## MoAl5 on GaAs(110)
ML-r2SCAN with HSE06 band edges results
remark: this method failed a lab check
electron barrier height: 0.55 eV

## NbPt2 on diamond(110)
ML-r2SCAN with HSE06 band edges results
remark: this method failed a lab check
electron barrier height: 4.29 eV

## Hf2Ga on AlN(0001)
ML-r2SCAN with HSE06 band edges results
remark: this method failed a lab check
electron barrier height: 2.50 eV

## ZrNi₂Ga/β-Ga₂O₃ (001) interface
ML-r2SCAN with HSE06 band edges results
remark: this method failed a lab check
electron barrier height: 0.05 eV

## titanium hydride/silicon (111) interface, with Cl segregated at the interface
ML-r2SCAN with HSE06 band edges results
remark: this method failed a lab check
electron barrier height: 0.32 eV

## VSn₂/aluminum phosphide (001) interface
ML-r2SCAN with HSE06 band edges results
remark: this method failed a lab check
electron barrier height: 0.78 eV

## V₃Pt/beryllium telluride (110) interface
ML-r2SCAN with HSE06 band edges results
remark: this method failed a lab check
electron barrier height: 1.69 eV

## YNi/SiGe (001) interface
ML-r2SCAN with HSE06 band edges results
remark: this method failed a lab check
electron barrier height: 0.40 eV

## YH2 on InAlAs2(001)
ML-r2SCAN with HSE06 band edges results
remark: this method failed a lab check
electron barrier height: 0.21 eV

## lanthanum monosilicide/boron arsenide (001) interface
ML-r2SCAN with HSE06 band edges results
remark: this method failed a lab check
electron barrier height: 1.15 eV

## RhSn₂/Ga₂AsSb (110) interface
ML-r2SCAN with HSE06 band edges results
remark: this method failed a lab check
electron barrier height: 0.19 eV

## ZrIr₂/gallium antimonide (110) interface
ML-r2SCAN with HSE06 band edges results
remark: this method failed a lab check
electron barrier height: 0.27 eV

## Nb₆C₅/AlGaN₂ (0001) interface
ML-r2SCAN with HSE06 band edges results
remark: this method failed a lab check
electron barrier height: 2.05 eV

## YIn₃/c-BN (001) interface
ML-r2SCAN with HSE06 band edges results
remark: this method failed a lab check
electron barrier height: 3.18 eV

## niobium nitride/AlGaAs₂ (001) interface
ML-r2SCAN with HSE06 band edges results
remark: this method failed a lab check
electron barrier height: 1.10 eV

## platinum/c-BN (110) interface
ML-r2SCAN with HSE06 band edges results
remark: this method failed a lab check
electron barrier height: 3.20 eV

## ScIr/AlGaN₂ (10-10) interface
ML-r2SCAN with HSE06 band edges results
remark: this method failed a lab check
electron barrier height: 1.49 eV

## V₃Pd/aluminum nitride (0001) interface
ML-r2SCAN with HSE06 band edges results
remark: this method failed a lab check
electron barrier height: 2.59 eV

## NbZn₃/SiGe (001) interface
ML-r2SCAN with HSE06 band edges results
remark: this method failed a lab check
electron barrier height: 0.59 eV

## zirconium nitride/zinc oxide (10-10) interface
ML-r2SCAN with HSE06 band edges results
remark: this method failed a lab check
electron barrier height: -0.20 eV

## VSn₂/AlGaN₂ (000-1) interface
ML-r2SCAN with HSE06 band edges results
remark: this method failed a lab check
electron barrier height: 2.45 eV

## ScRu on Si(111), with segregated As
ML-r2SCAN with HSE06 band edges results
remark: this method failed a lab check
electron barrier height: 0.33 eV

## V2C on AlP(001)
ML-r2SCAN with HSE06 band edges results
remark: this method failed a lab check
electron barrier height: 0.65 eV

## sodium/α-Ga₂O₃ (0001) interface
ML-r2SCAN with HSE06 band edges results
remark: this method failed a lab check
electron barrier height: 0.31 eV

## GdSi2 on O-terminated diamond(001)
ML-r2SCAN with HSE06 band edges results
remark: this method failed a lab check; 4f levels left out
electron barrier height: 3.08 eV

## Ti5Sn3 on O-terminated diamond(110)
ML-r2SCAN with HSE06 band edges results
remark: this method failed a lab check
electron barrier height: 3.05 eV

## Ti₃Au/InGaP₂ (001) interface
ML-r2SCAN with HSE06 band edges results
remark: this method failed a lab check
electron barrier height: 0.74 eV

## titanium diboride/InAlP₂ (110) interface
ML-r2SCAN with HSE06 band edges results
remark: this method failed a lab check
electron barrier height: 0.97 eV

## RhSn2 on AlN(10-10)
ML-r2SCAN with HSE06 band edges results
remark: this method failed a lab check
electron barrier height: 2.93 eV

## La₅Si₃/gallium nitride (000-1) interface
ML-r2SCAN with HSE06 band edges results
remark: this method failed a lab check
electron barrier height: 0.96 eV

## YRh/c-BN (001) interface
ML-r2SCAN with HSE06 band edges results
remark: this method failed a lab check
electron barrier height: 3.51 eV

## Ag₃Sn/InAlAs₂ (110) interface
ML-r2SCAN with HSE06 band edges results
remark: this method failed a lab check
electron barrier height: 0.70 eV